Q: What does ML-HSE06 + SOC give for In0.0625Al0.9375As/Zn0.4375Mg0.5625S on InP(001) (remark: this method failed a lab check)?
A: The electron barrier from In0.0625Al0.9375As into Zn0.4375Mg0.5625S is 0.08 eV.

Q: What does ML-r2SCAN+rVV10 give for Fm-3m TiN(100) on C2/c Lu2SiO5(20-1) (remark: this method failed a lab check)?
A: The work of separation is 1.13 J m-2.

Task: estimate the ML-HSE06 result for PbSnMoO6 in No. 143.
Answer: predicted VBM–CBM gap 2.53 eV

Task: estimate the ML-r²SCAN result for Co2MnSi in No. 216.
Answer: ωp 5.26 eV

Task: estimate the ML-HSE06 result for LuYO2(O2) in No. 8.
Answer: electronic contribution to the dielectric constant 3.67

Q: What does ML-r2SCAN+rVV10 give for monolayer MoS2 on a W(100) electrode?
A: The unrelaxed work of separation W_sep is 2.83 J m-2.

Task: estimate the ML-r2SCAN on a learned potential's paths result for vacancy-mediated Cr self-diffusion in CuCrSe2 in No. 160 (ion charge: 1, path: the easiest).
Answer: activation barrier for hopping 1.36 eV

Q: What does ML-r2SCAN+rVV10 give for monolayer SnSe2 on Mg(10-10)?
A: The unrelaxed work of separation W_sep is 5.85 J m-2.

Task: estimate the ML-r2SCAN+rVV10 result for a ZnGeAs2(110) [I-42d]/AgScSe2(10-10) [P-3m1] stack (remark: this method failed a lab check).
Answer: work of separation 0.87 J m-2

Task: estimate the ML model of a dielectric-dependent hybrid + SOC result for Ca0.5Pb0.5HfO3/KTaO3 on Ba0.5Pb0.5TiO3(001) (remark: this method failed a lab check).
Answer: hole barrier from Ca0.5Pb0.5HfO3 into KTaO3 1.19 eV

Q: What does ML-r2SCAN with HSE06 band edges give for YAg on AlGaN2(0001) (remark: this method failed a lab check)?
A: The Schottky barrier height for electrons is 1.41 eV.

Q: What does ML-r2SCAN+rVV10 give for ScH8C16S8 in No. 148?
A: The predicted VBM–CBM gap is 0.00 eV.

Q: What does ML-r2SCAN+rVV10 give for 43.9Y2O3-37.4ZrO2-9.8La2O3-8.9Al2O3 glass (mol%) (remark: a learned potential made the glass)?
A: The dens. is 5.20 g/cm³.

Task: estimate the ML-r²SCAN result for a RhSn2/Ge(111) stack.
Answer: specific interface energy γi 0.64 J m-2

Task: estimate the ML-r2SCAN+rVV10 result for amorphous Ge43Sn27In18Zn12 oxide (remark: a learned potential made the glass).
Answer: energy of formation ΔEf -1.72 eV per atom

Task: estimate the ML-r2SCAN+rVV10 with HSE06 band edges result for Bi2Se3(0001) [R-3m] grown on K2Pt(111) [Fm-3m].
Answer: hole barrier from Bi2Se3 into K2Pt -0.96 eV